Provenance: each value below was estimated by a machine-learned model emulating the named method, and none was calculated or measured. Some random noise has been added.

Density functional theory with ML-estimated r2SCAN puts the segregation energy (negative when the best interface site is more stable than a site inside the semiconductor) for carbon on a host lattice site located at the Si(111)/ReSi boundary (remark: an idealized interface) at 1.0 eV.
Method: ML-estimated r2SCAN; property: segregation energy (dopant energy at the best interface site minus that inside the semiconductor); structure: an extra manganese atom between lattice sites at an interface site in the LaGe/Si(111) stack (remark: an idealized interface); value: -1.5 eV.
Within the ML-estimated r2SCAN approximation, the segregation energy (energy change on moving the dopant from inside the semiconductor to its most stable interface site) for an extra oxygen atom between lattice sites located at the Si(110)/Pt boundary (remark: an idealized interface) takes the value about -1.2 eV.
For the segregation energy (best interface site versus semiconductor bulk, negative values favour pile-up) of an interface between NbPtSi and Si(100) containing the zinc-on-Si substitution (remark: an idealized interface), ML-estimated r2SCAN yields -1.77 eV.
Method: ML-estimated r2SCAN; property: best-site segregation energy; structure: a single manganese interstitial at the interface of Er (hcp) on SiGe(100) (remark: an idealized interface); value: -1.88 eV.
Method: ML-estimated r2SCAN; property: segregation energy (final minus initial energy as the dopant leaves the semiconductor interior for the best interface site); structure: the silver interstitial sitting between the Er (hcp) film and the Si(110) surface (remark: an idealized interface); value: -3.08 eV.
Checked the ML-estimated r2SCAN interfacial segregation energy (energy at the preferred interface site, taking the semiconductor interior as zero) for the molybdenum interstitial at the interface of Si(110) with an overlayer of Ga (remark: an idealized interface) and got about -2.2 eV.
For the best-site segregation energy of indium substituting for Si located at the Si(111)/LaRh3 boundary (remark: an idealized interface), ML-estimated r2SCAN yields -1.7 eV.
The segregation energy (dopant energy at the best interface site minus that inside the semiconductor) for substitutional zinc on the Ge site sitting between the Nb3Ge film and the Ge(110) surface (remark: an idealized interface), according to ML-estimated r2SCAN, is about -1.2 eV.
System: an interface between Ti3Sb and Si(100) containing tellurium at a site normally held by Si (remark: an idealized interface); functional: ML-estimated r2SCAN; best-site segregation energy: -1.9 eV.
Result for the Mo_i defect at the junction of amorphous Nb2O5 and Si(100) (remark: an idealized interface; a learned potential made the glass), ML-estimated r2SCAN level, solute segregation energy (energy with the dopant at its preferred interface site less that with it in the semiconductor): about -0.5 eV.
